crystal; space group; system; theory; remark; transition level above valence band (0/-1) [eV]
Cu2ZnGeTe4; #82; Rh_{Zn} defect; ML-r2SCAN+rVV10 with HSE06 band edges; further charges may be stable; 0.36